Task: estimate the ML-r²SCAN+rVV10 result for P-3m1 HfS2(0001) on Fd-3m Si(110), fit 3 (remark: this method failed a lab check).
Answer: work of separation per unit area 0.4 J m⁻²